orthorhombic C3H5N3O2 in No. 33, (100) facet
functional: ML-r2SCAN meta-GGA
position of filled surface states above the valence band edge: 0.202 eV